Estimates, from a fitted model

# ML-estimated lattice constant a [Å]; ML-estimated thermal conductivity [W/(m K)]
I4/mcm InPd2I5 9.15 0.60
Im-3m Mn5NiCo4 3.262 40.0
Fm-3m Al0.94V1.06Fe2 5.742 25.8
Fm-3m Nb0.6As0.4O1.06 6.51 4.56
P4/nmm KFeP 4.036 7.0
P63/mcm Sc5Al3C 8.57 4.57
Fd-3m La2Pt2O7 10.12 5.3
R32 Rh5Ge 6.173 16.6
P42/mnm Cs3AuO3 8.09 0.76
P4/nmm Sr0.9Ba0.1MnSi 4.409 3.35
tetragonal double perovskite Sr2GaSbO6 5.714 4.20
P42/mnm F6NaNiV 5.560 3.07
Fd-3m Sr0.75Ba0.25Ir2 8.26 9.0
P-4c2 F6FeW 5.402 2.37
R-3m RbSmTe2 4.552 1.49
Pm-3m CaBi3 4.761 15.8
Fm-3m La0.9Ce0.1N0.94 7.33 2.32
P213 Rb2Cr3Ca2O12 8.51 1.92
strontium triarsenide (Pm-3m) 7.76 1.22
F-43m Li1.96In0.04AlPd 6.40 87
Fm-3m CrFeCoPb 6.117 5.1
P-43n Li4Be3As3ClS12 8.27 2.24
F-43m TiAlNiPt 6.268 8.5
P4/nmm Cd0.0101Fe0.9999Se 3.812 4.83
Pm-3m Ca2ScCoO5 4.296 3.55
P4/nmm LiOK 4.027 3.19
I-43d Ca3.38Nd0.62Bi3 9.72 0.99
P4/nmm LaGdPO 4.372 8.9
Pa-3 Sn1.233Bi0.137Mn0.55Ni 7.09 11.0
I-42m Ag2CdSiSe4 5.878 0.478
F-43m DyZrBi 4.614 9.4
Fm-3m LiRb2RhF6 7.44 1.43